A fitted model's guesses for known or invented materials (not simulated directly).

When YBiSb2O8 (No. 13) is calculated with ML-DFT-r2SCAN, the ε∞ (r2SCAN) is 4.52. When Ti2Ga3 on 4H-SiC(0001) is calculated with ML-DFT-r2SCAN, the areal energy density of the interface is 1.63 J m⁻².